Estimated by a model fitted to DFT

{"formula": "spinel MgIn₂S₄(100) on a cubic AlP(100) substrate", "xc": "ML-estimated r²SCAN+rVV10", "work of separation [J/m²]": 2.2}
{"formula": "rhombohedral Ge₄As₂Te₇(0001) on an antifluorite Li₂O(111) substrate", "xc": "ML-estimated r²SCAN+rVV10", "work of separation [J/m²]": 0.29}